Estimates, from a fitted model

Columns: ML-estimated bandgap [eV]; ML-estimated high-frequency permittivity
CoV1.96P0.04O6 is 1.4 5.2
Cd4Ge0.95Sn0.05S6Mn0.005 is 2.5 5.6
Al2Ba2IO9 is 4.0 3.0
LaK3I6 is 3.9 3.2
NaSi2P3 is 2.0 8
GaAs0.98P0.02 (F-43m, cubic) is 1.4 11
Be13Sb10 is 0.68 15
Ag2Al2K4NaCl13 is 4.6 2.7
Ba2Si0.4Ge0.6S4 is 3.3 4.8
In0.1Ga0.9As0.8P0.2 is 1.6 11
Y0.3Al0.7N is 4.1 4.9
Sr2GdCr0.3B1.7ClO6 is 3.8 3.2
ScBeCu2Ag3S5 is 1.7 7.8
GeBi4S0.05Te6.95 is 0.19 34
HgIn4Sb3.2V0.8Te is 0.24 16
Gd0.8Er0.2FO is 6.5 3.4
GaMg2H4S3Br2N is 4.0 3.5
F7KMg0.4Ti1.6 (P2/m, monoclinic) is 4.3 2.0
K0.1Cs0.9SO3F is 7.3 2.2
Al0.06In0.94Sb is 0.33 15
MnGeAs2 is 0.9 13
CeAs3Cd3 is 0.39 15
BaAl0.4Ga3.6Se7 (Pc, monoclinic) is 2.8 6.1
Bi0.46Sb1.54Te2.9S0.1 is 0.23 41
Ni0.95Mn0.05O is 3.7 5.3
EuTe0.4Se0.6 is 2.1 6.2
LiSiO6 is 5.2 2.5
InP0.24Sb0.76 is 0.26 14
O9Ru2SrW2 is 1.1 5.9
BaAlCuS4 is 2.0 5.5
CoSbSO is 1.3 9
S3SiTl2 is 2.4 6.3